Learned estimates of DFT results for possibly hypothetical materials (not calculations)

1. Na₃CrN₄ (space group P2₁2₁2₁, No. 19): ML-r²SCAN+U and HSE06 total (electronic + ionic) dielectric constant 9.2